AuAsTe (Ima2, no. 46)
functional: ML-r2SCAN+rVV10
free-carrier plasma frequency: 4.25 eV

a-WGaTe (atomic ratio W:Ga:Te = 16:6:78)
functional: ML-r2SCAN+rVV10
remark: a learned potential made the glass
E_form: -0.04 eV per atom

Cu3Ga2CrO6 (C2/m)
functional: ML-r2SCAN+U
K0: 171 GPa

YAgO2 (C2, no. 5)
functional: ML-r2SCAN+U+rVV10
average electron effective mass: 0.70 mₑ

Ca3SnBr3 (Pm-3m, no. 221)
functional: ML-r2SCAN
K0: 30.2 GPa

Al0.9375Ga0.0625As0.9375Sb0.0625/Al0.75Ga0.25As heterojunction on GaAs(001)
functional: ML-HSE06 + SOC
remark: this method failed a lab check
VBM of Al0.9375Ga0.0625As0.9375Sb0.0625 relative to Al0.75Ga0.25As: 0.05 eV

Sr3Y(BO3)3 (R-3, no. 148), (11-20) surface plane
functional: an ML model of the study of adsorption in HSE06+D4 (starting from r2SCAN's structures)
fluorine adsorption energy E_ads at the HSE06-D4 level: 0.29 eV

La(001)/α-MoB-structured MoB(110) interface
functional: ML-r2SCAN+rVV10
remark: this method failed a lab check
work of separation (WoS): 2.98 J/m2

Sc3Ge (Cmcm)
functional: ML-r2SCAN
shear modulus: 46.4 GPa

Ni(001)/Ga2O3(100) (β-gallia type) interface
functional: ML-r2SCAN+rVV10
remark: this method failed a lab check
work of separation (WoS): 1.24 J/m2

Cr on 4H-SiC(0001)
functional: ML-r2SCAN
interface energy E_int: 2.31 J/m2

Li11TiAs5 (Cm, no. 8)
functional: ML-r2SCAN
electronic contribution to the dielectric constant: 8.2

La3Dy3Cu2Sr2S14 (P3, no. 143)
functional: ML-r2SCAN+rVV10
remark: 4f levels left out
predicted energy band gap: 0.30 eV

In2RuO5 (P-6, no. 174)
functional: ML-r2SCAN+U
remark: without LO-TO splitting
highest-frequency Γ mode without LO–TO splitting: 711 cm^-1

monolayer Bi2Te3 on Td-WTe2
functional: ML-r2SCAN+rVV10 with HSE06 band edges
remark: this method failed a lab check
ΦBn: -0.25 eV

Zn3As5P5S2 (P-4m2, no. 115)
functional: ML-r2SCAN+rVV10
average electron effective mass: 0.47 mₑ